Machine-learning estimates, not calculations

| Formula | Functional | Remark | Work of separation [J/m²] |
|---|---|---|---|
| V(100) [Im-3m]/MoO3(100) [Pnma] interface | ML-estimated r2SCAN+rVV10 | this method failed a lab check: work of separation | 2.92 |
| Pbcn W2C(101) on R-3m PtCoO2(01-12) | ML-estimated r2SCAN+rVV10 | - | 3.3 |